Q: What does ML-r2SCAN give for Rb2Mo2O7 [Ama2]?
A: The electronic contribution to the dielectric constant is 2.91.

Task: estimate the ML-r2SCAN with HSE06's shift result for amorphous As19Ge37Te44 (remark: a learned potential made the glass; this method failed a lab check).
Answer: predicted optical band gap (Tauc) 0.47 eV

Task: estimate the ML-r2SCAN result for MnPt2Au2 [Pmmn, No. 59].
Answer: plasma frequency 4.96 eV

Q: What does an ML model of a dielectric-dependent hybrid+SOC give for BaxSr1−xHfO3 (x = 0.5)/YLuO3, (001) orientation, at the in-plane lattice constant of SrHf0.5Sn0.5O3 (remark: this method failed a lab check)?
A: The conduction band offset (YLuO3 relative to Ba0.5Sr0.5HfO3) is 1.14 eV.

Task: estimate the ML-r2SCAN result for RbBiSe2 [R-3m, No. 166].
Answer: ε(0) 39.9

Q: What does ML-r2SCAN give for Sc3HfC2 [P3m1]?
A: The plasma frequency is 2.23 eV.

Q: What does ML-r2SCAN with HSE06's shift give for amorphous Zr47Ba40Ti13 oxide (remark: a learned potential made the glass; this method failed a lab check)?
A: The predicted optical band gap (Tauc) is 4.87 eV.

Task: estimate the ML-r2SCAN result for carbon in iridium at 800 K.
Answer: Gibbs free energy of grain boundary segregation -1.17 eV

Q: What does ML-r2SCAN give for the NaSrMnRuO6(110) surface [F-43m, No. 216]?
A: The surface energy σ is 1.11 J m-2.

Task: estimate the ML-r2SCAN result for a Ni2In3/CdTe (001) Schottky junction.
Answer: specific interface energy γ_i 0.71 J m-2

Q: What does ML-r2SCAN give for Lu3ScO6 [R-3, No. 148]?
A: The bulk modulus B is 167 GPa.

Q: What does ML-HSE06 give for chromous orthosilicate (Cr2SiO4) [Fddd, No. 70]?
A: The electronic contribution to the dielectric constant is 3.74.

Task: estimate the ML-r2SCAN result for NdMn2SnSi [I4mm] (remark: 4f levels left out).
Answer: predicted E_g 0.00 eV

Task: estimate the ML model of a dielectric-dependent hybrid+SOC result for NaxAg1−xSbO3 (x = 0.5)/SrTiO3, (001) orientation, at the in-plane lattice constant of Ba0.5Sr0.5TiO3 (remark: this method failed a lab check).
Answer: valence band offset (Na0.5Ag0.5SbO3 relative to SrTiO3) 0.22 eV

Q: What does ML-HSE06 give for non-crystalline Te0.31As0.26Se0.23Sb0.2 (remark: a learned potential made the glass)?
A: The predicted electronic gap not counting tail states is 1.52 eV.

Q: What does ML-HSE06+D3 give for Ba4ZrAs4 [P21/c, No. 14]?
A: The predicted E_g is 1.65 eV.

Q: What does ML-r2SCAN+rVV10 give for non-crystalline silicon aluminum oxynitride (Si0.89Al0.11O0.564N0.921) (remark: a learned potential made the glass)?
A: The density is 2.88 g/cm^3.

Task: estimate the ML-r2SCAN+rVV10 result for monolayer TiS3 on Cu(110).
Answer: work per unit area to rigidly separate the interface 1.51 J m-2

Q: What does ML-HSE06+SOC give for Hg0.3125Zn0.6875S0.125Se0.875/CdS0.1875Se0.8125 on ZnTe(001) (remark: this method failed a lab check)?
A: The conduction band offset (CdS0.1875Se0.8125 relative to Hg0.3125Zn0.6875S0.125Se0.875) is 0.07 eV.

Task: estimate the ML-r2SCAN result for amorphous Si74Sc23Ta3 oxide (remark: a learned potential made the glass).
Answer: predicted energy gap including band tails 4.34 eV

Task: estimate the ML-r2SCAN result for LaWO2 [R-3m, No. 166].
Answer: bulk resistivity at room temperature 28.8 μΩ·cm

Q: What does an ML model of the study of a defect (r2SCAN, against HSE06's band edges) give for an Ag interstitial in InAl2P3 [Cc, No. 9] (remark: further charges may be stable)?
A: The defect formation energy for a midgap Fermi level, minimized over the allowed atomic chemical potentials is 1.93 eV.

Task: estimate the ML-r2SCAN result for CaU6Se4Te4 [P1].
Answer: heat of formation -1.44 eV per atom

Q: What does ML-r2SCAN give for the NiFeTe2(10-10) surface [P-3m1, No. 164]?
A: The NH3 adsorption energy (r2SCAN) is -0.56 eV.